Machine-learning estimates, not calculations

According to estimated HSE06, a Mg-on-Be substitution neighboring a Li-on-Be substitution (Mg_Be–Li_Be) in α-BeO (remark: shallow levels aren't counted) has a transition level ε(−/3−) measured from the VBM of 9.38 eV. According to ML-predicted HSE06, S migration by the interstitial mechanism in CaF2 [Fm-3m] (fluorite-type, charge +2) has a migration barrier of 1.36 eV. At the estimated HSE06 level, a La-on-Ga substitution neighboring an Ag-on-In substitution (La_Ga–Ag_In) in InGaZnO4 [#10] (an ordered alloy) shows a binding energy E_b ((Ag_In-La_Ga)^2- formed from Ag_In^2- + La_Ga^0, isolated defects minus complex) of 0.19 eV. At the ML-predicted HSE06 level, migration of the Pd interstitial in diamond-cubic C [#227] (+1 charge state) shows a migration barrier of 2.42 eV. At the surrogate HSE06 level, Co at an interstitial site neighboring a substitutional Bi dopant (Co_i–Bi_Ge) in α-Ge shows a binding energy E_b ((Bi_Ge-Co_i)^0 formed from Bi_Ge^+ + Co_i^+ + 2 e⁻, isolated defects minus complex) of -0.09 eV. At the ML-HSE06 level, Cr on Si's site next to interstitial Cu in diamond cubic Si [Fd-3m] shows a binding energy E_b ((Cr_Si-Cu_i)^0 formed from Cr_Si^0 + Cu_i^0, isolated defects minus complex) of 0.58 eV. At the ML-HSE06 level, a Sn-on-B substitution neighboring a Hf-on-B substitution (Sn_B–Hf_B) in c-BN (remark: shallow levels aren't counted) shows a transition level ε(+/0) measured from the VBM of 4.09 eV. According to ML-estimated HSE06, N on O's site next to Zr on Sn's site in rutile SnO2 [P42/mnm] has a binding energy E_b ((N_O-Zr_Sn)^4+ formed from N_O^4+ + Zr_Sn^0, isolated defects minus complex) of 0.3 eV.